Surrogate-model predictions

surrogate r2SCAN+rVV10 run on cubic TbAs(100) on hexagonal MoC(11-20) finished: work of separation = 2.28 J/m²
surrogate r2SCAN+rVV10 run on cubic Cu(110) on cubic TmTl(111) finished: work of separation = 2.51 J/m²
surrogate r2SCAN+rVV10 run on I4/mcm Ir3Si(101) on I41/amd TbVO4(110) (remark: this method failed a lab check: work of separation) finished: work of separation = 1.33 J/m²
surrogate r2SCAN+rVV10 run on Pm-3m KTaO3(110) on R-3m SrCN2(11-20) finished: work of separation = 0.77 J/m²
surrogate r2SCAN+rVV10 run on Pbcn FeAl3Si2(110) on P63/mmc BaAgP(10-10) (remark: this method failed a lab check: work of separation) finished: work of separation = 1.18 J/m²
surrogate r2SCAN+rVV10 run on tetragonal LuPO4(100) on cubic ThO2(111) finished: work of separation = 0.96 J/m²
surrogate r2SCAN+rVV10 run on tetragonal V8N(100) on orthorhombic SrZrO3(010) (remark: this method failed a lab check: work of separation) finished: work of separation = 2.37 J/m²
surrogate r2SCAN+rVV10 run on cubic Mo3Ga(110) on cubic Rb2Te(110) (remark: this method failed a lab check: work of separation) finished: work of separation = 1.03 J/m²
surrogate r2SCAN+rVV10 run on tetragonal Zr3Si(100) on cubic CsPbF3(100) (remark: this method failed a lab check: work of separation) finished: work of separation = 1.67 J/m²
surrogate r2SCAN+rVV10 run on orthorhombic TiGe2(010) on hexagonal Ti2GaN(0001) finished: work of separation = 4.16 J/m²
surrogate r2SCAN+rVV10 run on cubic HfMo2(111) on rhombohedral CaSnF6(01-12) (remark: this method failed a lab check: work of separation) finished: work of separation = 2.49 J/m²
surrogate r2SCAN+rVV10 run on Im-3m Na(110) on P42/nmc Nb4O5(100) finished: work of separation = 1.35 J/m²
surrogate r2SCAN+rVV10 run on rhombohedral KTbS2(0001) on rhombohedral Cs2O(0001) finished: work of separation = 0.46 J/m²
surrogate r2SCAN+rVV10 run on trigonal PtSe2(0001) on cubic VTc(111) finished: work of separation = 2.1 J/m²
surrogate r2SCAN+rVV10 run on cubic Cu(100) on cubic MgCu2(100) finished: work of separation = 3.27 J/m²
surrogate r2SCAN+rVV10 run on hexagonal Mo2GaC(10-12) on rhombohedral NaHF2(01-12) (remark: this method failed a lab check: work of separation) finished: work of separation = 0.6 J/m²
surrogate r2SCAN+rVV10 run on cubic FeCo(110) on tetragonal CuAlSe2(110) (remark: this method failed a lab check: work of separation) finished: work of separation = 1.66 J/m²
surrogate r2SCAN+rVV10 run on cubic ScB12(111) on cubic TiW(100) [bcc (100)] finished: work of separation = 5.65 J/m²
surrogate r2SCAN+rVV10 run on rhombohedral LaCuO3(01-12) on tetragonal Zr5Te4(110) finished: work of separation = 4.72 J/m²
surrogate r2SCAN+rVV10 run on orthorhombic Ti6Ge5(010) on cubic Ag(100) finished: work of separation = 2.03 J/m²
surrogate r2SCAN+rVV10 run on hexagonal Pm(0001) on tetragonal HfSiO4(101) (remark: this method failed a lab check: work of separation) finished: work of separation = 1.69 J/m²
surrogate r2SCAN+rVV10 run on cubic LaRh2(110) on tetragonal GeO2(100) (remark: this method failed a lab check: work of separation) finished: work of separation = 2.03 J/m²
surrogate r2SCAN+rVV10 run on P-421m AgYTe2(001) on Cmmm CdUO4(010) finished: work of separation = 0.84 J/m²
surrogate r2SCAN+rVV10 run on hexagonal ScB2(10-11) on rhombohedral NaYS2(10-14) (remark: this method failed a lab check: work of separation) finished: work of separation = 0.9 J/m²